* Ge/Si₀.₅Ge₀.₃₇₅Sn₀.₁₂₅ heterojunction, coherently strained to (001)-oriented Si: ML-HSE06 with spin–orbit coupling (remark: this method failed a lab check) conduction band discontinuity ΔEc (positive if higher in Si₀.₅Ge₀.₃₇₅Sn₀.₁₂₅) -0.30 eV
* Mg2Zn3SeS4 (I-4m2), Si on S's site, in the growth that favours it most: ML-r2SCAN with HSE06 band edges (remark: further charges may be stable) ΔHf (EF = E_VBM + Eg/2) 3.28 eV
* Rh3In2 (P63/mmc), (0001) surface: an ML model of the study of adsorption in HSE06 (starting from r2SCAN+rVV10's structures) adsorption energy E_ads of O at the HSE06 level 1.02 eV
* Zn₂ZrCa (P4/mmm): ML-DFT-r2SCAN elastic shear modulus 37.8 GPa
* Zn2SO (P1): ML-DFT-r2SCAN (remark: without LO-TO splitting) top zone-centre optical mode 507 cm^-1
* Ag2H15C14N9 (P-1), N vacancy: ML-DD-RSH-CAM (remark: further charges may be stable) (+/0) donor level above the valence band 2.88 eV
* C₁₀H₉AuFNO₂ (P2₁): ML-r2SCAN+rVV10 B0 13.5 GPa
* Pb₃O₄(100)/CaSe(100) junction: ML-r2SCAN+rVV10 with HSE06 band edges valence band discontinuity ΔEv (positive if higher in Pb₃O₄) -0.95 eV
* MgZn3S4 (C2): ML-DFT-r2SCAN B0 73 GPa
* GaInSr₂O₅ (P2₁): ML-DFT-r2SCAN (remark: without LO-TO splitting) top zone-centre optical mode 707 cm^-1
* BaRb₂SiTe₄ (P2₁/c): ML-r2SCAN+rVV10 formation energy per atom -1.13 eV atom⁻¹
* Zn₄Rh₁₃Nd₆ (Im3̄m): ML-DFT-r2SCAN elastic shear modulus 47.9 GPa
* Ga₀.₆₈₇₅In₀.₃₁₂₅P/In₀.₁₈₇₅Ga₀.₈₁₂₅P₀.₆₈₇₅Sb₀.₃₁₂₅ heterojunction, coherently strained to (001)-oriented In₀.₃₇₅Al₀.₆₂₅As: ML-HSE06 with spin–orbit coupling (remark: this method failed a lab check) valence band discontinuity ΔEv (positive if higher in In₀.₃₁₂₅Ga₀.₆₈₇₅P) -0.40 eV
* SrTi₀.₂₅Sn₀.₇₅O₃/SrTiO₃ heterojunction, coherently strained to (001)-oriented KTaO₃: an ML model of a dielectric-dependent hybrid with spin–orbit coupling (remark: this method failed a lab check) conduction band discontinuity ΔEc (positive if higher in SrTiO₃) -1.16 eV
* amorphous 41.4Al₂O₃-27.6Y₂O₃-27.6SiO₂-3.4La₂O₃ (mol%): ML-DFT-r2SCAN (remark: a learned potential made the glass) energy of formation (E_form) -3.36 eV atom⁻¹
* W₃Nb (Immm): ML-PBEsol with spin–orbit coupling ρ(300 K) 4.7 micro-ohm cm
* Ag2BeGeS4 (I-4), Te on S's site: ML-r2SCAN with HSE06 band edges (remark: further charges may be stable) (0/-) acceptor level above the valence band 2.55 eV
* a-Ge₃₄Si₁₁S₅₅: ML-r2SCAN with HSE06's shift (remark: a learned potential made the glass; this method failed a lab check) predicted optical band gap (Tauc) 1.42 eV
* CaMg2P2 (P-3m1): ML-r2SCAN and r2SCAN+rVV10 ε(0) 13.1
* Ti₈ON₃ (Cmmm): ML-DFT-r2SCAN predicted band-gap energy 0.00 eV
* ErInP₂O₈ (I4̄m2): ML-DFT-r2SCAN ion-clamped dielectric constant (r²SCAN) 3.19
* amorphous As19Sb11Ge11Se59: an ML model of a learned potential volumetric mass density 4.40 g/cc
* GaN (P6₃mc), nickel at the nitrogen position (NiN), growth conditions giving the lowest defect formation energy: ML-r2SCAN with HSE06 band edges (remark: further charges may be stable) ΔHf (EF = E_VBM + Eg/2) 4.18 eV
* AlCuCl₃ (R3̄), (0001) facet: ML-r2SCAN+U+rVV10 surface energy γ 0.09 J m-2
* CdCeK₂O₄ (P2/m): ML-DFT-r2SCAN B0 80 GPa
* Ti4SiN3 (P63/mmc), (10-12) surface: ML-DFT-r2SCAN E_vac − EF 3.35 eV
* MnNi₅Li₂O₈ (P4₁22): ML-r2SCAN+U predicted band-gap energy 1.62 eV
* Sn(101)/CdCN₂(112̄0) junction: ML-r2SCAN+rVV10 (remark: this method failed a lab check) work per unit area to separate the interface into two free surfaces 0.64 J m-2
* RhBi₂H₂ (I4/mmm): ML-DFT-PBEsol elastic shear modulus 16.3 GPa
* Ge/In₀.₁₈₇₅Al₀.₆₈₇₅Ga₀.₁₂₅P heterojunction, coherently strained to (001)-oriented GaAs: ML-HSE06 with spin–orbit coupling (remark: this method failed a lab check) valence band discontinuity ΔEv (positive if higher in Ge) 1.38 eV
* HgAgZrLi₄I₇ (I4̄): ML-r2SCAN+rVV10 (remark: without LO-TO splitting) top zone-centre optical mode 326 cm^-1
* SnMg₇Te₈ (F4̄3m): ML-r2SCAN+D4 elastic shear modulus 10.7 GPa